Machine-learning estimates, not calculations

Compound; Space group; System; Method; Remark; Result
β-Ga2O3; -; extra, interstitial gallium atom paired with a nickel interstitial; ML-estimated HSE06; -; binding energy (positive if they attract) (between neutral defects) 0.42 eV
β-Si3N4; P63/m; Ca on Si's site next to interstitial vanadium (V, which isn't a vacancy); estimated HSE; shallow levels aren't counted; (+/0) defect level below the bottom of the conduction band 4.82 eV
HfO2; Pca21; F at an interstitial site and substitutional Se on the O site side by side; ML-estimated HSE06; -; binding energy (positive if they attract) (Se_O(+4) + F_i(-1) → Se_O–F_i(+3)) 1.96 eV
alpha-Al2O3; R-3c; Ge_Al substitution paired with interstitial N; ML-HSE06; -; binding energy (Fermi level at the conduction band's bottom) -0.4 eV
2H-WS2; -; nearest-neighbour pair of the Si_W substitutional defect and the Ga_W substitutional defect; estimated HSE06; shallow levels aren't counted; 0/-1 thermodynamic level (from VBM) 0.21 eV
4H-SiC; -; 1NN complex of the Cl-on-C substitution with Fe at an interstitial site; ML-HSE06; -; energy gain upon Cl_C(-1) + Fe_i(0) → Cl_C–Fe_i(-1) 1.06 eV
bulk 2H-WSe2; -; complex of an In atom occupying a W site and Lu in place of one W atom; surrogate HSE06; -; charge-neutral pair binding energy 0.83 eV
bixbyite In2O3; -; Zn substituting for In paired with Sc at a site normally held by In at nearest-neighbour distance; surrogate HSE06; -; binding energy (positive if they attract) (between neutral defects) 0.24 eV
quartz (SiO2); P3221; B substituting for Si next to the Cd-on-Si substitution; ML-predicted HSE06; shallow levels aren't counted; ε(-1/-2) referenced to the valence band edge 3.16 eV
wurtzite GaN; P63mc; extra Fe atom between lattice sites directly beside the As_N substitutional defect; ML-estimated HSE06; -; binding energy for E_F pinned at mid-gap 0.23 eV
bulk 2H-MoS2; -; Ti at a site normally held by Mo with one Re atom in place of a host Mo atom as its nearest neighbour; surrogate HSE06; -; binding energy (positive if they attract) (Re_Mo(+1) + Ti_Mo(-2) → Re_Mo–Ti_Mo(-1)) 0.84 eV
wurtzite AlN; -; Mo on Al's site next to interstitial Cr; ML-HSE06; -; binding energy of the complex formed via Mo_Al(-1) + Cr_i(0) → Mo_Al–Cr_i(-1) 1.68 eV
cubic Sc2O3; Ia-3, no. 206; N incorporated on the O sublattice next to an interstitial vanadium atom; surrogate DFT-HSE06; -; binding energy (positive if they attract) (N_O(+2) + vanadium_i(+3) → N_O–vanadium_i(+5)) -1.03 eV
silicon; -; Pt at a site normally held by Si in the first coordination shell of the Fe_i defect; ML-HSE06; shallow levels aren't counted; +1/0 charge-state transition energy above the VBM 0.46 eV
monoclinic ZrO2; P21/c; substitutional N on the O sublattice beside an In_Zr substitution; ML-estimated HSE06; shallow levels aren't counted; transition level for +6/+4 relative to the VBM 0.33 eV
YF3; Pnma; Ca_i carrying total charge +2, orthorhombic; ML-estimated r2SCAN; -; kinetic barrier to long-range diffusion 1.78 eV
MgO; Fm-3m; interstitial Cl next to interstitial H; surrogate HSE06; -; energy released by the reaction Cl_i(-1) + H_i(-1) → Cl_i–H_i(-2) 0.05 eV
cubic BAs; F-43m; N_As-H_i complex; ML-HSE06; -; energy released by the reaction N_As(0) + H_i(+1) → N_As–H_i(+1) 1.64 eV
hexagonal La2O3; -; single C atom replacing O as a nearest neighbour of C on the La sublattice; ML-predicted HSE06; -; charge-neutral pair binding energy 4.37 eV
tetragonal GeO2; -; Ca occupying one Ge site immediately neighbouring an interstitial H atom; ML-HSE06; -; charge-neutral pair binding energy 3.92 eV
zinc-blende GaAs; F-43m; complex of silver replacing a gallium atom and a selenium atom occupying an arsenic site; surrogate HSE06; -; binding energy of the complex formed via Ag_Ga(-2) + Se_As(+1) → Ag_Ga–Se_As(-1) 0.93 eV
wurtzite ZnO; -; complex of a Te atom occupying an O site and a C_i interstitial; estimated HSE06; -; binding energy (positive if they attract) (Te_O(0) + C_i(0) → Te_O–C_i(0)) 0.25 eV
zinc-blende CdTe; F-43m; nearest-neighbor pair of interstitial carbon and bromine in place of one tellurium atom; ML-estimated HSE06; -; binding energy at E_F = mid-gap 0.49 eV
hafnon (HfSiO4); -; P occupying one Si site and substitutional Sc on the Si site side by side; ML-predicted HSE06; shallow levels aren't counted; location of ε(+2/+1) above the valence band edge 0.09 eV
cubic BN; -; Sb occupying one B site as a nearest neighbour of the P-on-N substitution; surrogate HSE06; -; equilibrium binding energy at the conduction band's bottom 1.03 eV
α-SnO; P4/nmm; La_Sn substitutional defect immediately neighbouring Sn occupying one O site; ML-estimated HSE06; shallow levels aren't counted; E(+4/+3) − E_VBM 0.16 eV
SiGe, ordered as zinc blende (the real alloy is random); -; Sb substituting for Si beside Au on the Si site; surrogate HSE06; -; binding energy with pair and constituents neutral 1.02 eV
cubic diamond (C); -; complex of S substituting for C and an extra, interstitial K atom; ML-predicted HSE06; -; charge-neutral pair binding energy 2.55 eV
rhombohedral perovskite LaAlO3; -; nearest-neighbor pair of Na in place of one La atom and Cd in place of one Al atom; estimated HSE06; -; binding energy (positive if they attract) (Cd_Al(+1) + Na_La(-1) → Cd_Al–Na_La(0)) 0.82 eV
zinc-blende AlAs; F-43m; P_As-V_Al pair; estimated HSE06; -; Fermi-level-dependent binding energy at the conduction band's bottom 0.12 eV
GaP; F-43m; Na migration by the interstitial mechanism, zinc-blende, charge +1; ML-estimated r2SCAN; -; energy barrier for diffusion (excluding formation) 1.03 eV